## monolayer MoSe2 on Td-MoTe2
ML-r2SCAN+rVV10 with HSE06 band edges results
remark: this method failed a lab check
Schottky barrier height for electrons: 0.9 eV

## Co(0001)–monolayer WSSe (S side down) interface
ML-r2SCAN+rVV10 with HSE06 band edges results
remark: this method failed a lab check
Schottky barrier height for electrons: 0.6 eV